Surrogate-model predictions

C on As's site next to K on Ga's site in zinc-blende GaAs was studied in estimated HSE06, where its binding energy (positive if they attract) (C_As(-1) + K_Ga(0) + h⁺ → C_As–K_Ga(0)) equals 0.77 eV.

Within surrogate HSE06, a sulfur atom occupying a silicon site next to a F_i interstitial in silicon is found to have a complex binding energy with E_F at mid-gap of 1.53 eV.

Within surrogate HSE06, lanthanum in place of one gallium atom next to a lithium atom at an interstitial site in β-Ga2O3 is found to have a complex binding energy, La_Ga(+1) + Li_i(+1) → La_Ga–Li_i(+2) of -0.07 eV.

One Mg atom in place of a host Hf atom next to the K_i defect in monoclinic HfO2 was studied in ML-predicted HSE06, where its binding energy of the complex formed via Mg_Hf(0) + K_i(+1) → Mg_Hf–K_i(+1) equals 0.74 eV.

Interstitial H paired with a Na interstitial in Hf0.5Zr0.5O2 in hafnia's polar orthorhombic form, with Hf and Zr in alternate (001) planes was studied in ML-estimated HSE06 (remark: shallow levels aren't counted), where its ε(+2/0) referenced to the valence band edge equals 3.76 eV.

Interstitial Zr atoms [+2] in bixbyite Sc2O3 was studied in ML-r2SCAN, where its migration enthalpy equals 1.99 eV.

Within ML-predicted HSE06, the first-neighbour pair formed by Ti on the La sublattice and Mg occupying one Al site in rhombohedral perovskite LaAlO3 is found to have a binding energy (positive if they attract) (Mg_Al(+1) + Ti_La(+1) → Mg_Al–Ti_La(+2)) of 0.59 eV.

The Mo_Cu-Y_Cu pair in cuprite (Cu2O) was studied in ML-estimated HSE06 (remark: shallow levels aren't counted), where its (+1/0) level measured from the valence band maximum equals 1.64 eV.

The first-neighbour pair formed by a vacant Si site and Ge substituting for Si in sinoite (Si2N2O) was studied in estimated HSE06, where its charge-conserving binding energy for Ge_Si(0) + v_Si(0) → Ge_Si–v_Si(0) equals 0.42 eV.

Substitutional S on the Si site in the first coordination shell of the P-on-C substitution in 4H-SiC was studied in ML-predicted HSE06, where its binding energy when E_F lies at mid-gap equals -0.13 eV.

Within ML-estimated HSE06, a Fe atom occupying an Al site paired with interstitial Fe in α-Al2O3 is found to have an association energy for Fe_Al(0) + Fe_i(+3) → Fe_Al–Fe_i(+3) of 0.36 eV.

Within surrogate HSE06, the Zr_Zn-O_i pair in zinc-blende ZnSe (remark: shallow levels aren't counted) is found to have a transition level above valence band (+2/+1) of 1.86 eV.

Boron on a lattice site complexed with a vanadium interstitial in cubic diamond (carbon) was studied in ML-predicted HSE06, where its pair binding energy (B_{C}[−] + vanadiumᵢ[2+] ⇌ (B_{C}–vanadiumᵢ)[+], energy cost of separating the pair) equals 2.77 eV.

Within estimated r2SCAN, migration of interstitial fluorine in Ge (Fd-3m) (diamond-cubic, charge +1) is found to have a long-range migration barrier of 1.15 eV.

Within estimated HSE06, W at a site normally held by In with an interstitial Be atom as its nearest neighbour in zinc-blende InP is found to have a stabilization energy of the pair in W_In(0) + Be_i(+2) + e⁻ → W_In–Be_i(+1) of 0.93 eV.

Within ML-predicted HSE06, one F atom in an interstitial position adjacent to Zn substituting for Sn in alpha-SnO (P4/nmm) (remark: shallow levels aren't counted) is found to have a transition level above valence band (0/-1) of 0.16 eV.

Within ML-estimated r2SCAN, Cu-site B with an adjacent Cu vacancy in fcc Cu is found to have a kinetic barrier to long-range diffusion of 0.91 eV.

Within ML-predicted r2SCAN, As on Ti moving with a neighbouring V_Ti in Ti (P63/mmc) (hcp) is found to have a migration enthalpy of 1 eV.

Within ML-predicted HSE06, C in place of one Zr atom next to Ti on the Zr site in monoclinic ZrO2 (remark: shallow levels aren't counted) is found to have a transition level above valence band (-1/-3) of 4.28 eV.

Within ML-HSE06, Nb_int in charge state +5 in InGaZnO4 (P2/m) (ordered crystalline) is found to have a migration barrier of 1.64 eV.

A complex of As replacing a Si atom and a C atom at an interstitial site in α-quartz SiO2 was studied in estimated HSE06, where its complex binding energy with E_F at mid-gap equals 1.96 eV.

Within estimated r2SCAN, B hopping via vacancies in TiN (Fm-3m) (rock-salt, on Ti's site, paired with a vacancy of Ti) is found to have a kinetic barrier to long-range diffusion of 2.98 eV.

Within ML-HSE06, Te on As's site next to interstitial Na in B3 AlAs (remark: shallow levels aren't counted) is found to have a transition level above valence band (+2/0) of 1.93 eV.

A single H interstitial paired with Te on the O sublattice at nearest-neighbour distance in bixbyite In2O3 was studied in ML-HSE06 (remark: shallow levels aren't counted), where its +5/+3 level below the conduction band minimum equals 2.11 eV.

An extra Mn atom between lattice sites next to substitutional W on the Si site in zinc-blende SiGe (an ordered alloy) was studied in ML-estimated HSE06, where its binding energy for all-neutral constituents equals 0.89 eV.

Within ML-predicted HSE06, B on Zn's site next to F on O's site in wurtzite ZnO is found to have a binding energy associated with B_Zn(+1) + F_O(+1) → B_Zn–F_O(+2) of -0.25 eV.

Within ML-predicted HSE, Mg on Si's site next to interstitial vanadium (V, which isn't a vacancy) in β-Si3N4 (P63/m) (remark: shallow levels aren't counted) is found to have a double acceptor level (−/2−) above E_v of 5.08 eV.

The As_Ce-F_O complex in fluorite CeO2 was studied in surrogate HSE06, where its E_B (neutral) equals 1.61 eV.

Br migration by the interstitial mechanism in GeO2 (P42/mnm) (rutile, charge -1) was studied in estimated r2SCAN, where its migration barrier equals 0.44 eV.

Within ML-estimated HSE06, the nearest-neighbour configuration of one Sn atom in place of a host Mg atom and the Mn_Mg substitutional defect in rock-salt MgO (remark: shallow levels aren't counted) is found to have a 0/-1 transition level relative to the CBM (downward) of 1.01 eV.

Within surrogate HSE06, Al in place of one W atom paired with substitutional Si on the S sublattice in tungstenite (WS2) (P63/mmc) is found to have a binding energy of the -3 complex of -0.28 eV.

The Al_Hf-C_Hf pair in HfSiO4 (I41/amd) was studied in surrogate HSE06, where its binding energy of the +1 complex equals 0.93 eV.